Properties predicted by machine learning for materials that may not exist (not simulated directly)

CoSi₂ (110)–monolayer h-BN interface; ML-r²SCAN+rVV10 with HSE06 band edges (remark: this method failed a lab check); n-type Schottky barrier height: 3.56 eV
Au (111)/TeO₂ (101) (paratellurite structure); ML-r²SCAN+rVV10 (remark: this method failed a lab check); work of separation: 0.52 J/m²
Nb₅Se₄ (niobium selenide) in No. 87, (110) slab; ML-RPBE; energy of oxygen adsorption with the revised Perdew–Burke–Ernzerhof (RPBE) functional: -0.43 eV
Bi3 Ge2 O12 V3 in No. 15; ML-r²SCAN+U; G: 60 GPa
amorphous zirconium silicon hafnium lanthanum oxide (Zr₀.₅₃Si₀.₂₄Hf₀.₁₄La₀.₀₉O₁.₉₅₅); ML-r²SCAN (remark: a learned potential made the glass); ε_s: 17.3
La3BiO7 in Cmcm, (312) surface; ML-r²SCAN; surface energy γ: 0.88 J/m²
BaNi₄P₂ (barium nickel phosphide) in No. 166; ML-r²SCAN; bulk elastic modulus: 120 GPa
YAuRu2O6 in Aea2; ML-r²SCAN; bulk elastic modulus: 183 GPa
Ba₂PCl (101̄4) (R3̄m) grown on RbYS₂ (101̄4) (R3̄m); ML-r²SCAN+rVV10 with HSE06 band edges; valence band offset E_v(film) − E_v(substrate): 1.30 eV
Cs1 N2 P1 in No. 64; ML-HSE; estimated band gap E_g: 4.70 eV
LaOs₂/BP (110) interface; ML-r²SCAN; specific interface energy γ_i: -0.08 J/m²
CdZrO3 in R-3; ML-G0W0 with spin-orbit coupling; estimated band gap E_g: 5.11 eV